Formula & Symmetry & Method & Result \\
\hline
SnMgP$_{4}$O$_{12}$ & P-1, triclinic & ML-r2SCAN meta-GGA & estimated volume deformation potential of the minimum direct band gap 0.9 eV \\
Rb2CrBi3Te10S3 & P-42m & ML-r2SCAN meta-GGA & magnon bandwidth W 11 meV \\
TlYBr$_{4}$ & P2/c, monoclinic & ML-r2SCAN meta-GGA & magnetization M 0.00 μB per atom \\
ScTiPt2 & Cmcm & ML-r2SCAN meta-GGA & B/G 3.2 \\
Y$_{2}$Ir$_{4}$ZnZr$_{3}$ & P-4m2, tetragonal & ML-r2SCAN meta-GGA & free-carrier plasma energy without interband screening 3.2 eV \\
Ga$_{2}$BiAs & I4/mmm, tetragonal & ML-r2SCAN meta-GGA & ρλ product along the least favorable axis 35 ×10⁻¹⁶ Ω m² \\
Ni$_{4}$In$_{2}$P & I4/mmm, tetragonal & ML-r2SCAN meta-GGA & ratio of absorption cross-section to particle volume for a small sphere suspended in water at wavelengths of 700 to 1350 nm 5.9 μm²/μm³ \\
Li$_{5}$MnOF$_{15}$ & Pban, orthorhombic & ML-r2SCAN+U & speed of sound (transverse waves) 2.8 km s⁻¹ \\